Machine-learning estimates, not calculations

cubic LuMg(110) on top of cubic YB12(111) / surrogate r²SCAN+rVV10 / W_sep 5 J m⁻²
cubic LaSe(100) on top of fcc Ag(100) / surrogate r²SCAN+rVV10 / W_sep 1.2 J m⁻²
Pnma Ru2Si(010) on Pm-3m Fe4N(100) / surrogate r²SCAN+rVV10 / W_sep 5 J m⁻²
Pnma HfSi(210) on P-421m AgYTe2(001) / surrogate r²SCAN+rVV10 (remark: this method failed a lab check: work of separation) / W_sep 0.9 J m⁻²
C2/m TaSb2(10-1) on I4/mcm BaTe2(100) / surrogate r²SCAN+rVV10 (remark: this method failed a lab check: work of separation) / W_sep 0.6 J m⁻²
fcc Pb(111) on top of orthorhombic Ti3B4(001) / surrogate r²SCAN+rVV10 / W_sep 2.1 J m⁻²
hexagonal CaAgAs(10-10) on top of rhombohedral CuGaO2(01-12) / surrogate r²SCAN+rVV10 / W_sep 1 J m⁻²
tetragonal MoSi2(001) on top of zinc-blende AlSb(100) / surrogate r²SCAN+rVV10 (remark: this method failed a lab check: work of separation) / W_sep 1.9 J m⁻²
Ni(001) deposited on SnO(001) / surrogate r²SCAN+rVV10 (remark: this method failed a lab check: a work of adhesion's change between two substrates) / W_sep 2.1 J m⁻²
orthorhombic NiGe(101) on top of orthorhombic Pt2Ge3(001) / surrogate r²SCAN+rVV10 / W_sep 2.7 J m⁻²
orthorhombic V6Si5(110) on top of bcc Li(110) / surrogate r²SCAN+rVV10 / W_sep 2.2 J m⁻²
orthorhombic Ru2Si(001) on top of cubic ScS(100) / surrogate r²SCAN+rVV10 / W_sep 2.2 J m⁻²
P63/mmc NiAs(10-10) on P63/mcm Ta5N6(0001) / surrogate r²SCAN+rVV10 / W_sep 2.3 J m⁻²
cubic LaCd(100) on top of monoclinic BaTi2O5(001) / surrogate r²SCAN+rVV10 (remark: this method failed a lab check: work of separation) / W_sep 1.4 J m⁻²
tetragonal Zr5Te4(110) on top of orthorhombic CaAg(001) / surrogate r²SCAN+rVV10 / W_sep 1.1 J m⁻²
rhombohedral Ga2O3(01-12) on top of monoclinic Ta2O5(110) / surrogate r²SCAN+rVV10 / W_sep 1.2 J m⁻²
orthorhombic CoB(001) on top of fcc Cu(111) / surrogate r²SCAN+rVV10 / W_sep 3.5 J m⁻²
Sc(0001) deposited on KBr(001) / surrogate r²SCAN+rVV10 (remark: this method failed a lab check: a work of adhesion's change between two substrates) / W_sep 0.5 J m⁻²
tetragonal Ba3SiO5(110) on top of hexagonal AlN(11-20) / surrogate r²SCAN+rVV10 / W_sep 2.1 J m⁻²
anti-ThCr2Si2-type La2BiO2(103) on top of hexagonal PtSn(10-10) / surrogate r²SCAN+rVV10 / W_sep 1 J m⁻²
bcc Ta(100) on top of tetragonal BaTiO3(100) / surrogate r²SCAN+rVV10 (remark: this method failed a lab check: work of separation) / W_sep 3 J m⁻²
bcc Li(100) on top of cubic KBr(100) / surrogate r²SCAN+rVV10 (remark: this method failed a lab check: work of separation) / W_sep 0.2 J m⁻²
cubic ZrRu(100) on top of cubic LaNi2(100) / surrogate r²SCAN+rVV10 / W_sep 3.5 J m⁻²
P63/mmc PdTe(10-10) on I4/mmm Pa(110) / surrogate r²SCAN+rVV10 / W_sep 2.9 J m⁻²